## Ti3Ta deposited on amorphous HfO2, with 2 interfacial O atoms per nm²
ML-r2SCAN results
remark: a learned potential made the glass; this method failed a lab check
EWF: 3.64 eV

## Ti3Pb deposited on amorphous HfO2
ML-r2SCAN results
remark: a learned potential made the glass; this method failed a lab check
EWF: 3.62 eV

## Bi3Ga deposited on amorphous ZrO2
ML-r2SCAN results
remark: a learned potential made the glass; this method failed a lab check
EWF: 4.24 eV

## V3Cr deposited on amorphous HfSiO4
ML-r2SCAN results
remark: a learned potential made the glass; this method failed a lab check
EWF: 4.09 eV

## crystalline Zr3OsN4 deposited on amorphous ZrO2
ML-r2SCAN results
remark: a learned potential made the glass; this method failed a lab check
EWF: 3.67 eV

## Nb3Tl on amorphous ZrO2 with 4.5 O/nm² between them
ML-r2SCAN results
remark: a learned potential made the glass; this method failed a lab check
EWF: 4.06 eV

## Co3Hf deposited on amorphous ZrO2, with 7 interfacial O atoms per nm²
ML-r2SCAN results
remark: a learned potential made the glass; this method failed a lab check
EWF: 4.22 eV

## crystalline MgNb on amorphous Al2O3
ML-r2SCAN results
remark: a learned potential made the glass; this method failed a lab check
EWF: 3.52 eV

## Hf3Y deposited on amorphous SiO2
ML-r2SCAN results
remark: a learned potential made the glass; this method failed a lab check
EWF: 3.34 eV

## crystalline NbVN2 deposited on amorphous SiO2
ML-r2SCAN results
remark: a learned potential made the glass; this method failed a lab check
EWF: 3.62 eV

## crystalline PdW deposited on amorphous ZrO2
ML-r2SCAN results
remark: a learned potential made the glass; this method failed a lab check
EWF: 4.18 eV

## AlPd on amorphous ZrO2
ML-r2SCAN results
remark: a learned potential made the glass; this method failed a lab check
EWF: 3.93 eV

## Ag3Os deposited on amorphous ZrO2
ML-r2SCAN results
remark: a learned potential made the glass; this method failed a lab check
EWF: 4.10 eV

## NbMg on amorphous Al2O3
ML-r2SCAN results
remark: a learned potential made the glass; this method failed a lab check
EWF: 3.43 eV

## Lu3Al deposited on amorphous Al2O3
ML-r2SCAN results
remark: a learned potential made the glass; this method failed a lab check
EWF: 3.43 eV

## AlTa deposited on amorphous SiO2
ML-r2SCAN results
remark: a learned potential made the glass; this method failed a lab check
EWF: 4.01 eV